Rough figures, taken from calculations and perturbed at random.

Approximate HSE | F hopping between interstitial positions in wurtzite beryllium monoxide (singly negative) | migration energy in the (0 0 1) plane | 0.74 eV
The barrier to migration in the [0 0 1] direction obtained with approximate HSE for K hopping between interstitial positions in α-quartz silicon(IV) oxide (singly positive) is about 0.86 eV.
Applied to Ta hopping between interstitial positions in ordered crystalline indium gallium zinc oxide (net charge +5) (remark: The r2SCAN search in the smaller supercell gave a path whose top lies 0.4 eV above this path's highest saddle in that same cell; In r2SCAN a form with the displaced host atom further from the guest, or the host further rearranged, lies up to 1.2 eV below the lowest compact form), approximate r²SCAN gives the barrier to migration in the [0 1 0] direction as 1.5 eV.
If approximate HSE is used for Si hopping between interstitial positions in zinc blende ZnS (net charge 0) (remark: At the highest saddle the closed shell isn't the lowest electronic state), the resulting ΔEm for 3D migration is about 0.57 eV.
If approximate r²SCAN is used for N migration by the vacancy mechanism in GaAs (F-43m, zinc-blende, on As's site, paired with a vacancy of As, charge -1) (remark: The lowest form's or the saddle's largest moves, in the smaller cell and then in HSE06, add up to over 0.8 Å, so HSE06's value is less sure), the resulting ΔEm for 3D migration is 2.11 eV.
